Properties predicted by machine learning (not calculations).

Task: estimate the ML-r2SCAN result for Hf3Mn2PdSn3 [#189].
Answer: interband contribution to ε2 at 0.75 eV 33.3

Task: estimate the ML-r2SCAN result for YAlZn9In [#81].
Answer: interband contribution to ε2 at 0.75 eV 73

Task: estimate the ML-r2SCAN result for ZrNiCoZn [F-43m].
Answer: interband contribution to ε2 at 0.75 eV 34.0

Q: What does ML-r2SCAN give for Ta21Cr8AgIr2 [#71]?
A: The interband contribution to ε2 at 0.75 eV is 59.

Q: What does ML-r2SCAN give for Ca2Pt4As3P [P-4m2]?
A: The interband contribution to ε2 at 0.75 eV is 39.0.

Task: estimate the ML-r2SCAN result for SrMnCo4 [#216].
Answer: interband contribution to ε2 at 0.75 eV 44.4

Q: What does ML-r2SCAN give for Zr6AuP2 [#189]?
A: The interband contribution to ε2 at 0.75 eV is 37.5.

Task: estimate the ML-r2SCAN result for InGeIr6PdAu2 [R-3m].
Answer: interband contribution to ε2 at 0.75 eV 68

Q: What does ML-r2SCAN give for TaRh4In [Cmcm]?
A: The interband contribution to ε2 at 0.75 eV is 50.4.

Q: What does ML-r2SCAN+rVV10 give for Pr4Be5SnP6 [#62]?
A: The interband contribution to ε2 at 0.75 eV is 12.0.

Q: What does ML-r2SCAN give for Ca2CoInC [#8]?
A: The interband contribution to ε2 at 0.75 eV is 28.4.

Q: What does ML-r2SCAN give for BaHo2Ag2Al2 [#166]?
A: The interband contribution to ε2 at 0.75 eV is 32.5.

Task: estimate the ML-r2SCAN result for CeBiIr [#81].
Answer: interband contribution to ε2 at 0.75 eV 24.9

Task: estimate the ML-r2SCAN result for Cr2MnCo9 [#123].
Answer: interband contribution to ε2 at 0.75 eV 55

Task: estimate the ML-r2SCAN result for La2Al3In9Rh2 [#123].
Answer: interband contribution to ε2 at 0.75 eV 47.1

Q: What does ML-r2SCAN give for YNiRu2C [#123]?
A: The interband contribution to ε2 at 0.75 eV is 20.9.